WGaLaO₆ (101̄2) surface [No. 163] by ML-DFT (r2SCAN) -> IP 6.89 eV
NdRbTe₂ (0001) surface [No. 166] by ML-r2SCAN+rVV10 (remark: 4f levels left out) -> IP 1.94 eV